Estimates for ideal, clean interfaces

## cubic spinel ZnAl2S4(100) covered by cubic TiW(100) [bcc (100)]
ML-estimated r²SCAN+rVV10 results
remark: this method failed a lab check: work of separation
work of separation: 2.84 J m⁻²